Estimated by a model fitted to DFT

[surrogate HSE06] 2H-WSe2, C_Se-Cu_W complex: charge-neutral pair binding energy = 0.58 eV
[ML-HSE06] zincite (ZnO), Ca on Zn's site next to Li on Zn's site (remark: shallow levels aren't counted): location of ε(0/-1) above the valence band edge = 0.29 eV
[ML-predicted r2SCAN] C [Fd-3m], migration of interstitial manganese, diamond-cubic, charge +3: hopping barrier for long-range diffusion = 2.34 eV
[ML-estimated HSE06] 4H-SiC, nearest-neighbor pair of a Cl interstitial and B replacing a C atom: binding energy (positive if they attract) (B_C(-1) + Cl_i(-1) → B_C–Cl_i(-2)) = 0.01 eV